Estimated by a model fitted to DFT

Q: What does ML-estimated HSE06 give for the Ge-In pair (Ge_Zr–In_Zr) in monoclinic zirconium dioxide (remark: shallow levels aren't counted)?
A: The transition level above valence band (+1/0) is 0.53 eV.